## trigonal Ca<sub>2</sub>ZnIr intermetallic [#164]
ML-DFT (r2SCAN) results
ρλ figure of merit along the worst transport axis: 20.5 ×10⁻¹⁶ Ω m²

## monoclinic La<sub>3</sub>Au<sub>7</sub>Sn<sub>4</sub> intermetallic [#12]
ML-DFT (r2SCAN) results
ρλ figure of merit along the worst transport axis: 37.8 ×10⁻¹⁶ Ω m²

## tetragonal In<sub>2</sub>Ni<sub>4</sub>ZnSb<sub>3</sub> (indium nickel zinc antimonide) [#115]
ML-DFT (r2SCAN) results
ρλ figure of merit along the worst transport axis: 16.2 ×10⁻¹⁶ Ω m²

## CuMgS2 [P31m]
ML-DFT (r2SCAN) results
ρλ figure of merit along the worst transport axis: 41.8 ×10⁻¹⁶ Ω m²

## monoclinic AsP<sub>2</sub> [#12]
ML-DFT (r2SCAN) results
ρλ figure of merit along the worst transport axis: 309 ×10⁻¹⁶ Ω m²

## trigonal SrSn<sub>2</sub>Ru intermetallic [#164]
ML-DFT (r2SCAN) results
ρλ figure of merit along the worst transport axis: 34.6 ×10⁻¹⁶ Ω m²

## Pd2B [Pnma]
ML-DFT (r2SCAN) results
ρλ figure of merit along the worst transport axis: 17.4 ×10⁻¹⁶ Ω m²

## tetragonal Ca<sub>2</sub>Ir<sub>2</sub>GaSi (calcium iridium gallium silicide) [#99]
ML-DFT (r2SCAN) results
ρλ figure of merit along the worst transport axis: 23.2 ×10⁻¹⁶ Ω m²